Estimates, from a fitted model

Columns: ML-estimated energy of formation [eV/atom]; ML-estimated melting point [K]
K4GdSn2N3O12: -1.57 1100
SrNd (space group No. 225): -0.02 1100
SeH3OF3: -1.24 340
Na4Zn3H2N4: -0.32 910
NaGaH2CO5 (space group Imma): -1.71 890
TiAg2Pt2O7: -1.10 1300
CsH2BrO: -1.42 540
AlHg4As2.9Br3.1: -0.46 680
OsSn2S6 (space group No. 136): -0.45 1200
TaPd: -0.34 2100
InCl3: -1.40 680
AuGe2: 0.01 760
Ge0.98Sb0.02: 0.00 920
AuIr3Te6: -0.25 1300
TlNiO2: -0.99 1400
BiO4: -0.41 690
YbGe2: -0.61 1300
dicobalt trioxide (Co2O3): -1.27 1800
VLi14Pd7: -0.30 830
CeGe2O6: -2.52 1600
Li15.92Se0.5Si4: -0.32 1000
dipotassium hexafluorostannate (K2SnF6): -2.98 980
Sr2V2NiCrO11: -2.45 1400
BaTaN2: -1.32 2100
MgH6WO7: -1.60 710
ScGe3: -0.48 1200
BaNd2O4: -3.50 2300
LiBr0.68I0.32 (space group No. 186): -1.66 750
Ca4Bi3: -0.96 1600
GeAu2: 0.00 810
Cd2N6: 0.53 660
InSb2N4F: -0.08 990